Surrogate-model predictions

Formula, Symmetry, System, Method, Result
baddeleyite-type HfO2, -, Nb on Hf's site next to P on O's site, surrogate HSE06, equilibrium binding energy at the host's own trapped hole's level -1.14 eV
diamond cubic Si, Fd-3m, interstitial Mn atom in the first coordination shell of the Na_i defect, estimated HSE06, energy released by the reaction Mn_i(0) + Na_i(+1) → Mn_i–Na_i(+1) 0.26 eV
HfZrO4, Pc, "vacant Hf site beside N on the O site, an ordered alloy", ML-predicted HSE06, "complex binding energy, N_O(+3) + v_Hf(0) → N_O–v_Hf(+3) 5.52 eV"
4H-SiC, -, sulfur on the silicon site beside phosphorus at a silicon site, estimated HSE06, fixed-charge binding energy (q = +2) -0.28 eV